Task: estimate the ML-r²SCAN result for Ca5TiO4(BO3)2 [Pmc21].
Answer: hole effective mass 3.7 mₑ

Task: estimate the ML-r²SCAN+U result for zinc nickel scandium oxide (ZnNiScO$_4$) [C2/c, No. 15].
Answer: hole effective mass 1.90 mₑ

Task: estimate the ML-r²SCAN+rVV10 result for ArW7Se12S12 [P213].
Answer: hole effective mass 5.1 mₑ

Q: What does ML-r²SCAN+rVV10 give for Tl$_5$IBr$_8$ [I$\bar{4}$, No. 82]?
A: The hole effective mass is 2.44 mₑ.

Task: estimate the ML-r²SCAN+U result for hafnium vanadium oxide (HfV$_{11}$O$_{30}$) [Pm, No. 6].
Answer: hole effective mass 7.3 mₑ

Task: estimate the ML-r²SCAN result for Rb$_4$Bi$_3$SbF$_{16}$ [P1, No. 1].
Answer: hole effective mass 8.1 mₑ

Q: What does ML-r²SCAN+rVV10 give for Na$_3$Li$_3$InBiCl$_{12}$ [P2$_1$/c, No. 14]?
A: The hole effective mass is 4.4 mₑ.

Task: estimate the ML-r²SCAN result for lanthanum manganese technetium oxide (La$_7$Mn$_4$Tc$_2$O$_{27}$) [P2$_1$2$_1$2$_1$, No. 19].
Answer: hole effective mass 17.7 mₑ

Q: What does ML-r²SCAN give for Tl3AgZn2F8 [Cmc21]?
A: The hole effective mass is 6.9 mₑ.

Q: What does ML-r²SCAN+rVV10 give for Sr$_6$PN$_2$I$_3$ [C2/m, No. 12]?
A: The hole effective mass is 12.2 mₑ.

Task: estimate the ML-r²SCAN+rVV10 result for Zn$_3$CdTe$_2$S$_2$ [P$\bar{1}$, No. 2].
Answer: hole effective mass 0.56 mₑ

Task: estimate the ML-r²SCAN+rVV10 result for C$_{13}$H$_{14}$N$_2$O [P$\bar{1}$, No. 2].
Answer: hole effective mass 8.6 mₑ

Q: What does ML-r²SCAN+U give for rubidium copper chloride (RbCuCl$_3$) [C2/c, No. 15]?
A: The hole effective mass is 7.0 mₑ.

Q: What does ML-r²SCAN+rVV10 give for Zn$_4$SbPI$_2$ [I$\bar{4}$2m, No. 121]?
A: The hole effective mass is 0.50 mₑ.

Task: estimate the ML-r²SCAN+rVV10 result for strontium iron tin selenide (SrFeSn$_2$Se$_4$) [P2/m, No. 10].
Answer: hole effective mass 0.38 mₑ

Task: estimate the ML-HSE06 with spin-orbit coupling where it matters, averaged at 300 K, over all directions result for Sr$_2$Mg$_2$TeSe$_3$ [Pna2$_1$, No. 33] (carriers: holes).
Answer: direction-averaged hole mass from HSE06 0.89 mₑ

Q: What does ML-r²SCAN give for ScH2PO4 [P-1]?
A: The hole effective mass is 5.4 mₑ.

Task: estimate the ML-r²SCAN result for Pr2(C2O4)(HPO3)2·4H2O [P-1].
Answer: hole effective mass 15.0 mₑ

Task: estimate the ML-r²SCAN+rVV10 result for Rb$_2$PdBr$_4$Cl$_2$ [I4/mmm, No. 139].
Answer: hole effective mass 1.14 mₑ

Task: estimate the ML-r²SCAN result for lanthanum neodymium hafnium oxide (LaNdHf$_2$O$_7$) [I$\bar{4}$m2, No. 119].
Answer: hole effective mass 2.09 mₑ

Q: What does ML-r²SCAN+U give for gallium nickel oxide (Ga$_2$NiO$_4$) [I4/mmm, No. 139]?
A: The hole effective mass is 2.15 mₑ.

Task: estimate the ML-r²SCAN+U result for Mn$_8$O$_{10}$Cl$_3$ [P1, No. 1].
Answer: hole effective mass 13.2 mₑ

Task: estimate the ML-r²SCAN result for Mg$_6$Re$_2$H$_9$Cl$_3$ [Pbcn, No. 60].
Answer: hole effective mass 3.9 mₑ

Task: estimate the ML-r²SCAN result for Ca$_3$SO$_6$ [P$\bar{1}$, No. 2].
Answer: hole effective mass 4.8 mₑ